1. Ga4Bi2Te3As4 (space group P-1): ML-r2SCAN+rVV10 estimated band gap 0.30 eV
2. BaSrIn2Se5 (space group Pca2_1): ML-r²SCAN estimated band gap 1.57 eV
3. Ba4Rh6O19 (space group P6_3mc): ML-r²SCAN estimated band gap 0.00 eV
4. BaNi(PO4)F (space group P212121): ML-r2SCAN+U estimated band gap 4.14 eV